Surrogate-model predictions

Crystal, Symmetry, Case, Method, Result
4H-CSi, -, Sc–Cu defect pair (Sc_Si–Cu_i), estimated HSE06, binding energy (positive if they attract) (Sc_Si(-1) + Cu_i(+1) → Sc_Si–Cu_i(0)) 1.05 eV
Si, -, S–Li defect pair (S_Si–Li_i), estimated HSE06, binding energy (positive if they attract) (Fermi level at the valence band's top) -0.7 eV
alpha-Al2O3, -, Sn–W defect pair (Sn_Al–W_Al), ML-estimated HSE06, binding energy (positive if they attract) (Fermi level at mid-gap) -0.33 eV
α-quartz O2Si, P3221, C–Cr defect pair (C_Si–Cr_i), ML-predicted HSE06, binding energy (positive if they attract) (C_Si(0) + Cr_i(+1) → C_Si–Cr_i(+1)) 1.08 eV
wurtzite GaN, P63mc, W on Ga's site next to interstitial Cr, ML-estimated HSE06, binding energy (positive if they attract) (W_Ga(+1) + Cr_i(+1) → W_Ga–Cr_i(+2)) 0.34 eV
OZn, -, Ag–Zr defect pair (Ag_Zn–Zr_Zn), surrogate HSE06, binding energy (positive if they attract) (Ag_Zn(-1) + Zr_Zn(+2) → Ag_Zn–Zr_Zn(+1)) 1.06 eV
ferroelectric orthorhombic HfO2, -, Ni–Sc defect pair (Ni_Hf–Sc_Hf), estimated HSE06, binding energy (positive if they attract) (Ni_Hf(-2) + Sc_Hf(-1) → Ni_Hf–Sc_Hf(-3)) -0.21 eV
C, Fd-3m, Si on C's site next to interstitial Ni, surrogate HSE06, binding energy (positive if they attract) (Si_C(0) + Ni_i(0) → Si_C–Ni_i(0)) 0.25 eV